crystal  space group  method  result
monoclinic UCrCl<sub>6</sub>  C2/m  ML-hybrid DFT (HSE06)  estimated band gap 2.4 eV
NbRu3  Pm-3m  ML-DFT (r2SCAN)  mean linear thermal expansion at 300 K 8 ppm/K
K2Li2YFeTe4S11  I-4  ML-hybrid DFT (HSE06)  estimated band gap 1.5 eV
hexagonal Ba<sub>6</sub>MgBe<sub>6</sub>Fe<sub>6</sub>Si<sub>6</sub>  P-6c2  ML-DFT (r2SCAN)  plasma frequency 1.7 eV